These calculated values have been blurred a little, so none is exact

Calculations on a silicon-on-gallium substitution adjacent to hydrogen at an interstitial site (Si_Ga–H_i) in wurtzite gallium mononitride with approximate hybrid DFT (HSE06) yield an Eb (Si_Ga (q = +1) + H_i (q = +1) -> (Si_Ga–H_i) (q = +2), positive = bound) of -0.64 eV.